Properties predicted by machine learning for possibly hypothetical materials:

Task: estimate the ML-r2SCAN+rVV10 on a learned potential's paths result for vacancy-mediated copper self-diffusion in CuZnPS4 [I-4, no. 82] (ion charge: 2, path: the easiest).
Answer: E_m 1.03 eV